Estimated by a model fitted to DFT

a silicon ditelluride (10-10)/tellurium(10-10) junction was studied in ML-estimated r²SCAN+rVV10 (remark: this method failed a lab check: work of separation), where its work of separation equals 0.21 J/m².
Within ML-estimated r²SCAN+rVV10, a titanium disilicide (021) (Cmcm)/antimony telluride (0001) junction (remark: this method failed a lab check: work of separation) is found to have a work of separation of 0.49 J/m².